ML-r²SCAN+rVV10 predicts that WSnSe4 (P-3m1, no. 164) has a widest phononic band gap of 8 1/cm.
ML-DFT-r2SCAN gives Co5PtSe8 (F-43m) a widest phononic band gap of 9 1/cm.
ML-r²SCAN+U gives CdCoCaF6 (P4_2nm, no. 102) a widest phononic band gap of 6 1/cm.
ML-r²SCAN+rVV10 gives BiSe2N4O9 (C2/c, no. 15) a widest phononic band gap of 458 1/cm.
ML-DFT-r2SCAN predicts that Ta9Nb2Sb9O50 (P-3m1, no. 164) has a widest phononic band gap of 63 1/cm.
ML-DFT-r2SCAN gives MnGeBO5 (Cmme, no. 67) a widest phononic band gap of 32 1/cm.
ML-r²SCAN+rVV10 predicts that Ca2ZnNAs (P2_1/m, no. 11) has a widest phononic band gap of 154 1/cm.
ML-DFT-r2SCAN gives CsCaInS3 (C2/c) a widest phononic band gap of 21 1/cm.
ML-r²SCAN+rVV10 predicts that Sr2OS (Pmn2_1, no. 31) has a widest phononic band gap of 8 1/cm.
ML-r²SCAN+U predicts that BaSc2ZnNi2O7 (P4mm, no. 99) has a widest phononic band gap of 5 1/cm.
ML-r²SCAN+U gives Sr2CoZrSe6 (P2_1/c, no. 14) a widest phononic band gap of 16 1/cm.
ML-r²SCAN+rVV10 gives Ho5Se5I2Br3 (Cmcm, no. 63) a widest phononic band gap of 7 1/cm.
ML-r²SCAN+U predicts that CaCo3Mn4O12 (P1, no. 1) has a widest phononic band gap of 4 1/cm.
ML-r²SCAN+rVV10 gives K4MgAs2 (R-3m, no. 166) a widest phononic band gap of 121 1/cm.
ML-DFT-r2SCAN predicts that CuPt (Cmcm, no. 63) has a widest phononic band gap of 0 1/cm.
ML-r²SCAN+rVV10 predicts that Sr2ZnI6 (Pc) has a widest phononic band gap of 17 1/cm.
ML-DFT-r2SCAN gives Y3AlS6 (C2/c, no. 15) a widest phononic band gap of 38 1/cm.
ML-DFT-r2SCAN predicts that Rb4AcLa3Cr8O32 (C2/c) has a widest phononic band gap of 295 1/cm.
ML-DFT-r2SCAN gives CrCu2SiNi2S5 (P-3m1) a widest phononic band gap of 47 1/cm.
ML-DFT-r2SCAN gives Cu3S4 (Fd-3m, no. 227) a widest phononic band gap of 39 1/cm.
ML-DFT-r2SCAN predicts that IrSc3In2 (P1) has a widest phononic band gap of 7 1/cm.
ML-r²SCAN+rVV10 predicts that Sr10Ca3Cd3O16 (P2_1/c, no. 14) has a widest phononic band gap of 2 1/cm.
ML-r²SCAN+rVV10 predicts that Fr2PdCl6 (Fm-3m) has a widest phononic band gap of 96 1/cm.
ML-r²SCAN+U gives B2TiO5 (C2/c, no. 15) a widest phononic band gap of 161 1/cm.
ML-DFT-r2SCAN predicts that Ca3(P2O7)2 (P2_1/c, no. 14) has a widest phononic band gap of 154 1/cm.
ML-r²SCAN+rVV10 gives PtWSe4 (P42/mcm) a widest phononic band gap of 13 1/cm.
ML-DFT-r2SCAN predicts that Na4BeInF9 (P3_221, no. 154) has a widest phononic band gap of 160 1/cm.
ML-r²SCAN+U gives double perovskite Bi2FeCrO6 a widest phononic band gap of 34 1/cm.
ML-DFT-r2SCAN predicts that LaFe2 (P3m1, no. 156) has a widest phononic band gap of 2 1/cm.
ML-r²SCAN+rVV10 predicts that KMnAs (P4/nmm, no. 129) has a widest phononic band gap of 3 1/cm.
ML-DFT-r2SCAN predicts that Ca3ZnI6F2 (P3, no. 143) has a widest phononic band gap of 39 1/cm.
ML-DFT-r2SCAN gives Ba9CuRu5S21O3 (Pm) a widest phononic band gap of 248 1/cm.